Neural-network predictions for possibly hypothetical materials:

We ran an ML model of the study of adsorption in HSE06+D4 (starting from r2SCAN's structures) on the AlGe4C4N (010) surface (space group Pmn21) and found that its HSE06-D4 Ead of O is 1.44 eV.